Calculated results with some random noise added

| Formula | Symmetry | System | Functional | Remark | Result |
|---|---|---|---|---|---|
| Si2N2O | Cmc21 | first-neighbour pair formed by the B-on-Si substitution and the P-on-Si substitution | approximate HSE06 | - | thermodynamic charge transition level (+1/0) from the valence band -0.21 eV |
| HfO2 | Pca21 | interstitial H atom paired with a vacancy on the O sublattice at nearest-neighbour distance | approximate HSE06 | the atom fills the vacancy | binding energy (positive if they attract) (v_O(0) + H_i(+1) → v_O–H_i(+1)) 2.93 eV |
| bixbyite Sc2O3 | - | Si at a site normally held by Sc as a nearest neighbour of a single Si atom replacing Sc | approximate HSE06 | - | binding energy of the neutral pair 1.27 eV |
| GaN | P63mc | interstitial W atom in charge state +3, wurtzite, unpaired electrons: 1 | approximate r2SCAN | - | migration barrier (within the (0 0 1) plane) 1.51 eV |
| InGaZnO4 | P2/m | Ga monovacancy as a nearest neighbour of Al at a site normally held by Ga, an ordered alloy | approximate HSE06 | the host may rearrange around Al_Ga–v_Ga(0); Al_Ga–v_Ga can rearrange into a lower defect | thermodynamic charge transition level (0/-2) from the valence band 2.2 eV |
| rhombohedral LaAlO3 | R-3c | La vacancy | approximate HSE06 | - | ε(-2/-3) − E_V 0.7 eV |
| monoclinic ZrO2 | - | Cl on O's site next to Nb on Zr's site | approximate HSE06 | - | binding energy (Fermi level at mid-gap) -0.48 eV |
| wurtzite ZnO | - | Cu_Zn-N_O pair | approximate HSE06 | the host may rearrange around N_O(+3) | binding energy for E_F pinned at the valence band's top 0.42 eV |
| α-Al2O3 | - | nearest-neighbor pair of F on the O site and C replacing an O atom | approximate HSE06 | - | +1/0 level, VBM-referenced 3.41 eV |
| 4H-SiC | - | Al substituting for Si and Be occupying one Si site side by side | approximate HSE06 | Al_Si–Be_Si(+1) may not be converged; at or just beyond a band edge in HSE06 | ε(+1/0) referenced to the valence band edge -0.62 eV |
| bixbyite In2O3 | - | Hf_In-Mo_In pair | approximate HSE06 | - | binding energy (Fermi level at the conduction band's bottom) -0.61 eV |
| alpha-quartz GeO2 | P3121 | N_O-H_i complex | approximate HSE06 | - | transition level above valence band (+1/0) 1.25 eV |
| cubic diamond (C) | - | P on C's site next to S on C's site | approximate HSE06 | P_C–S_C(+3) may not be converged | depth of the +3/+2 level below the CBM 3.88 eV |
| wurtzite AlN | - | nearest-neighbor pair of Li replacing an Al atom and Ca in place of one Al atom | approximate HSE06 | - | binding energy (positive if they attract) (Fermi level at the conduction band's bottom) -0.95 eV |
| silicon | - | C on Si's site next to C on Si's site | approximate HSE06 | - | transition level above valence band (-1/-2) 1.29 eV |
| bulk hexagonal BN | - | Sn_int^0, unpaired electrons: 2 | approximate HSE06 | - | energy barrier for diffusion (excluding formation) (within the (0 0 1) plane) 0.01 eV |